C15Na10RbBrO5 (P2_1); ML-r²SCAN+rVV10; stiffness coefficient c11: 87 GPa